Estimates, from a fitted model

AlMn6Sn6 — ML-estimated elastic constant c11: 110 GPa